Properties predicted by machine learning for known or invented materials (not calculations)

Calculations on MnHfSe2 (space group C2/m) with ML-r²SCAN, quasi-harmonic to first order yield an average linear CTE at room temperature (r2SCAN) of 15.3 10⁻⁶/K.

Calculations on Sr<sub>3</sub>Zr<sub>2</sub>PtAu<sub>6</sub> (space group C2) with ML-r²SCAN, quasi-harmonic to first order yield an average linear CTE at room temperature (r2SCAN) of 13.8 10⁻⁶/K.

With ML-DFT-r2SCAN, we obtain for WRu<sub>3</sub> (space group P-6m2) a mean linear CTE at room temperature of 6.8 10⁻⁶/K.

Calculations on RhPt5 (space group P4/mmm) with ML-DFT-r2SCAN yield a mean linear CTE at room temperature of 9.5 10⁻⁶/K.

With ML-DFT-r2SCAN, we obtain for Mn<sub>3</sub>Co<sub>20</sub>B<sub>6</sub> (space group Fm-3m) a mean linear CTE at room temperature of 12.3 10⁻⁶/K.

With ML-r²SCAN+rVV10, quasi-harmonic to first order, we obtain for Ca<sub>10</sub>Bi<sub>4</sub>Pt<sub>3</sub> (space group I4/mmm) an average linear CTE at room temperature (r2SCAN) of 15.7 10⁻⁶/K.

Calculations on LaYB2SO5 (space group P-1) with ML-DFT-r2SCAN yield a mean linear CTE at room temperature of 8.0 10⁻⁶/K.

With ML-r²SCAN+rVV10, quasi-harmonic to first order, we obtain for AuIrS<sub>2</sub> (space group P6<sub>3</sub>/mmc) an average linear CTE at room temperature (r2SCAN) of 4.4 10⁻⁶/K.

Calculations on Ag<sub>16</sub>AlB<sub>15</sub>Se<sub>32</sub> (space group I-4) with ML-r²SCAN, quasi-harmonic to first order yield an average linear CTE at room temperature (r2SCAN) of 7.3 10⁻⁶/K.

Calculations on V<sub>2</sub>MnSi<sub>6</sub> (space group Immm) with ML-DFT-r2SCAN yield a mean linear CTE at room temperature of 8.2 10⁻⁶/K.

With ML-r²SCAN, quasi-harmonic to first order, we obtain for Ca3YTl4 (space group P4/mmm) an average linear CTE at room temperature (r2SCAN) of 19.4 10⁻⁶/K.

With ML-r²SCAN, quasi-harmonic to first order, we obtain for IrGeAs (space group Pmn2<sub>1</sub>) an average linear CTE at room temperature (r2SCAN) of 7.0 10⁻⁶/K.

With ML-r²SCAN, quasi-harmonic to first order, we obtain for BaCdGa<sub>4</sub>O<sub>8</sub> (space group P-31m) an average linear CTE at room temperature (r2SCAN) of 6.8 10⁻⁶/K.

With ML-r²SCAN, quasi-harmonic to first order, we obtain for ZrSc2Ga (space group Cmcm) an average linear CTE at room temperature (r2SCAN) of 9.9 10⁻⁶/K.

Calculations on Ni5Al6 (space group P-3m1) with ML-r²SCAN, quasi-harmonic to first order yield an average linear CTE at room temperature (r2SCAN) of 10.9 10⁻⁶/K.

Calculations on double perovskite Sr<sub>2</sub>YTaO<sub>6</sub> with ML-DFT-r2SCAN yield a mean linear CTE at room temperature of 7.7 10⁻⁶/K.

With ML-r²SCAN, quasi-harmonic to first order, we obtain for Ga8O (space group P-3m1) an average linear CTE at room temperature (r2SCAN) of 18.6 10⁻⁶/K.

Calculations on LiNi<sub>3</sub> (space group Imm2) with ML-r²SCAN, quasi-harmonic to first order yield an average linear CTE at room temperature (r2SCAN) of 13.6 10⁻⁶/K.

With ML-r²SCAN, quasi-harmonic to first order, we obtain for SrIr<sub>6</sub>B<sub>4</sub> (space group P6/mmm) an average linear CTE at room temperature (r2SCAN) of 6.4 10⁻⁶/K.

With ML-r²SCAN, quasi-harmonic to first order, we obtain for Li<sub>3</sub>Ga<sub>2</sub>Sn<sub>4</sub> (space group P6<sub>3</sub>/mmc) an average linear CTE at room temperature (r2SCAN) of 18.1 10⁻⁶/K.

Calculations on FeCoAl (space group P3m1) with ML-r²SCAN, quasi-harmonic to first order yield an average linear CTE at room temperature (r2SCAN) of 12.0 10⁻⁶/K.

With ML-r²SCAN+U, we obtain for SrNiO<sub>2</sub> (space group Cmcm) a mean linear CTE at room temperature of 11.6 10⁻⁶/K.

Calculations on Rb2AgScF6 (space group Fm-3m) with ML-r²SCAN, quasi-harmonic to first order yield an average linear CTE at room temperature (r2SCAN) of 21.9 10⁻⁶/K.

Calculations on BaEuF4 (space group I41/amd) with ML-r²SCAN, quasi-harmonic to first order yield an average linear CTE at room temperature (r2SCAN) of 19.3 10⁻⁶/K.

With ML-r²SCAN, quasi-harmonic to first order, we obtain for Ga8ReMoC2 (space group P21/m) an average linear CTE at room temperature (r2SCAN) of 9.5 10⁻⁶/K.

With ML-DFT-r2SCAN, we obtain for SrZr(PO<sub>4</sub>)<sub>2</sub> (space group P-1) a mean linear CTE at room temperature of 10.2 10⁻⁶/K.

Calculations on Ti<sub>8</sub>SnSi<sub>7</sub> (space group P-1) with ML-r²SCAN, quasi-harmonic to first order yield an average linear CTE at room temperature (r2SCAN) of 8.7 10⁻⁶/K.

Calculations on Hf<sub>2</sub>Al<sub>4</sub>C<sub>5</sub> (space group R-3m) with ML-DFT-r2SCAN yield a mean linear CTE at room temperature of 5.9 10⁻⁶/K.

With ML-r²SCAN, quasi-harmonic to first order, we obtain for FAu4InSn6 (space group P4/nmm) an average linear CTE at room temperature (r2SCAN) of 19.9 10⁻⁶/K.

With ML-DFT-r2SCAN, we obtain for Ba<sub>2</sub>Nb<sub>3</sub>RuO<sub>8</sub> (space group P-1) a mean linear CTE at room temperature of 6.5 10⁻⁶/K.

Calculations on TiSi (space group Pnma) with ML-r²SCAN, quasi-harmonic to first order yield an average linear CTE at room temperature (r2SCAN) of 8.1 10⁻⁶/K.

Calculations on AlSbO<sub>4</sub> (space group Cmmm) with ML-r²SCAN, quasi-harmonic to first order yield an average linear CTE at room temperature (r2SCAN) of 4.6 10⁻⁶/K.